Sc4PN3 (P6_3/mmc); ML-r2SCAN meta-GGA; interband ε2 (1.25 eV): 9.5